Task: estimate the ML-r²SCAN result for NiAs in contact with H-terminated diamond(001).
Answer: interface energy 1.1 J/m²

Q: What does ML-r²SCAN give for Mg2Cu in contact with 3C-SiC(001)?
A: The interface energy is 1.8 J/m².

Q: What does ML-r²SCAN give for VCoSi in contact with GaP(110)?
A: The interface energy is 1.6 J/m².

Q: What does ML-r²SCAN give for Pd2B in contact with 6H-SiC(0001)?
A: The interface energy is 1.3 J/m².

Q: What does ML-r²SCAN give for AuIn2 in contact with 4H-SiC(000-1)?
A: The interface energy is 1.9 J/m².

Q: What does ML-r²SCAN give for PdSn in contact with InGaAs2(001)?
A: The interface energy is 0.8 J/m².

Task: estimate the ML-r²SCAN result for Ni2Si in contact with AlGaAs2(001).
Answer: interface energy 1.5 J/m²

Task: estimate the ML-r²SCAN result for HfSi2 in contact with AlGaN2(10-10).
Answer: interface energy 0.7 J/m²

Q: What does ML-r²SCAN give for TiZn3 in contact with Ge(111)?
A: The interface energy is 0.6 J/m².

Task: estimate the ML-r²SCAN result for NbPt2 in contact with SiGe(001).
Answer: interface energy 0.2 J/m²

Q: What does ML-r²SCAN give for Y5Ge3 in contact with 4H-SiC(0001)?
A: The interface energy is 1.6 J/m².

Q: What does ML-r²SCAN give for ZrSi2 in contact with InGaAs2(001)?
A: The interface energy is -0.1 J/m².

Task: estimate the ML-r²SCAN result for ZrZn2 in contact with Cd2SeTe(110).
Answer: interface energy 0.3 J/m²

Task: estimate the ML-r²SCAN result for Y3Au2 in contact with AlN(000-1).
Answer: interface energy 1.2 J/m²

Q: What does ML-r²SCAN give for LaB6 in contact with ZnS(001)?
A: The interface energy is 0.5 J/m².

Q: What does ML-r²SCAN give for Mg2Cu on InGaAs2(110)?
A: The interface energy is 0.2 J/m².

Task: estimate the ML-r²SCAN result for ZrGa2 in contact with GaP(001).
Answer: interface energy 0.7 J/m²

Task: estimate the ML-r²SCAN result for Hf3Si2 in contact with Ge(111).
Answer: interface energy 0.8 J/m²

Task: estimate the ML-r²SCAN result for Lu3Si5 in contact with O-terminated diamond(001).
Answer: interface energy -3.8 J/m²

Q: What does ML-r²SCAN give for TiS in contact with Si(001)?
A: The interface energy is 1.4 J/m².

Task: estimate the ML-r²SCAN result for Ti3SiC2 in contact with CdTe(110).
Answer: interface energy -0.6 J/m²

Task: estimate the ML-r²SCAN result for HfRu on Ge(001).
Answer: interface energy 1.1 J/m²

Q: What does ML-r²SCAN give for ScAs in contact with Ga2AsSb(110)?
A: The interface energy is 0.9 J/m².

Q: What does ML-r²SCAN give for Nb3Pt in contact with InAs(001)?
A: The interface energy is 0.6 J/m².

Task: estimate the ML-r²SCAN result for RuO2 in contact with ZnS(001).
Answer: interface energy 0.3 J/m²

Q: What does ML-r²SCAN give for LaS in contact with AlN(10-10)?
A: The interface energy is 1.8 J/m².

Q: What does ML-r²SCAN give for Ca2In in contact with In2AsP(001)?
A: The interface energy is -1.3 J/m².

Q: What does ML-r²SCAN give for HfPt3 in contact with ZnTe(001)?
A: The interface energy is 1.3 J/m².

Q: What does ML-r²SCAN give for RhTe on Si(111)?
A: The interface energy is -0.7 J/m².

Q: What does ML-r²SCAN give for Ti3AlC2 in contact with ZnSe(001)?
A: The interface energy is -1.3 J/m².

Q: What does ML-r²SCAN give for ZrW2 on CdSe(10-10)?
A: The interface energy is 0.4 J/m².

Q: What does ML-r²SCAN give for ZrRu2 in contact with ZnSe(001)?
A: The interface energy is 0.3 J/m².